Predictions of a model fitted to DFT for known or invented materials (not simulated directly)

HoSc3Hf4O14 [C2/c, monoclinic] was studied in ML-r²SCAN, where its formation energy equals -3.81 eV/atom.